Surrogate-model predictions for known or invented materials.

[ML-DFT-r2SCAN] orthorhombic Pr₂NdInO₆ in #36 (remark: without LO-TO splitting): highest Γ-point phonon frequency = 600 cm⁻¹